orthorhombic ZnGeSbP [I2_12_12_1, no. 24] | ML-r2SCAN | F_vib(50 K) 33.8 meV atom⁻¹